Estimated by a model fitted to DFT

{"compound": "2H-MoS2", "system": "Li atom occupying a Mo site paired with a C_i interstitial", "method": "ML-predicted HSE06", "energy gain upon Li_Mo(-2) + C_i(+1) → Li_Mo–C_i(-1) [eV]": 3.28}
{"compound": "wurtzite GaN", "space_group": "P63mc", "system": "complex of a N atom occupying a Ga site and a Na interstitial", "method": "surrogate HSE06", "remark": "shallow levels aren't counted", "+3/+2 charge-state transition energy above the VBM [eV]": 0.14}
{"compound": "m-HfO2", "system": "interstitial Cu next to interstitial Cu", "method": "ML-estimated HSE06", "defect-pair binding energy for Cu_i(-1) + Cu_i(+1) → Cu_i–Cu_i(0) [eV]": 1.02}
{"compound": "InP", "system": "-1 state of mobile interstitial Au, zinc-blende", "method": "ML-estimated HSE06", "hopping barrier for long-range diffusion [eV]": 0.83}